# Predictions of a model fitted to DFT for known or invented materials

CsRb5I6 (cesium rubidium iodide) (C2/m) | ML-r²SCAN+rVV10 | predicted band gap 4.45 eV
Hf6ZrAl intermetallic (Amm2) | ML-r2SCAN | bulk modulus 106 GPa
Na5Ge5Sb5Te2Se3 (P1) | ML-r2SCAN | predicted band gap 0.84 eV
Mo(110) on WO2(100) (tugarinovite structure) | ML-r²SCAN+rVV10 (remark: this method failed a lab check) | work of separation (WoS) 2.77 J/m^2
Mg4B6O12Se (I-43m) | ML-r2SCAN | G-modulus 79 GPa
Ti8Sb (R-3), (22-43) surface | ML-r2SCAN | work function 3.67 eV
a-SiYON (26.9 at.% Si, 9 at.% Y, 57.7 at.% O and 6.4 at.% N) | ML-r2SCAN (remark: a learned potential made the glass) | predicted gap with tail states 4.05 eV
MnMgAgLaO6 (Pc) | ML-r²SCAN+U | effective mass of a hole (m*h) 7.5 m_e